At the ML-HSE06 level, a C<sub>N</sub> center in GaN in P6<sub>3</sub>mc (remark: further charges may be stable) shows a transition level below conduction band (0/-1) of 2.3 eV.
At the ML-r²SCAN with HSE06 band edges level, a B<sub>C</sub> center in Al<sub>5</sub>AsC<sub>3</sub> in P6<sub>3</sub>mc (remark: further charges may be stable) shows a transition level below conduction band (0/-1) of 1.2 eV.